Approximate values from a learned model (not simulated directly)

La6CoPd3 (P21/c) by ML-r2SCAN meta-GGA -> plasma frequency 1.82 eV
orthorhombic TiAlAs2 (Pnnm) by ML-r²SCAN+rVV10 -> plasma frequency 3.05 eV
Mg6Ru3Zn (C2/m) by ML-r2SCAN meta-GGA -> plasma frequency 2.97 eV
monoclinic Y2GaAl2 (C2/m) by ML-r2SCAN meta-GGA -> plasma frequency 2.72 eV
La2CoZn16 (R3m) by ML-r2SCAN meta-GGA -> plasma frequency 2.68 eV
tetragonal Sb4SnAu3 (I4/mmm) by ML-r2SCAN meta-GGA -> plasma energy in r2SCAN 7.31 eV
monoclinic Mg16Cu2AgAu3 (C2/m) by ML-r2SCAN meta-GGA -> plasma frequency 5.95 eV
tetragonal Mg5IrPd4 (P4/mmm) by ML-r2SCAN meta-GGA -> plasma frequency 5.46 eV